Properties predicted by machine learning (not first-principles results).

Within ML-r2SCAN, AgVO3 in R-3 (remark: without LO-TO splitting) is found to have a maximum zone-center phonon frequency (no LO-TO splitting) of 782 cm⁻¹.
Within ML-r2SCAN, Zr3NiGa3Si2 in P-62m (remark: without LO-TO splitting) is found to have a maximum zone-center phonon frequency (no LO-TO splitting) of 355 cm⁻¹.
DyAgW2O8 in C2/m was studied in ML-HSE06 (remark: without LO-TO splitting), where its maximum zone-center phonon frequency (no LO-TO splitting) equals 956 cm⁻¹.
Within ML-r2SCAN, YScAl2O6 in Iba2 (remark: without LO-TO splitting) is found to have a maximum zone-center phonon frequency (no LO-TO splitting) of 797 cm⁻¹.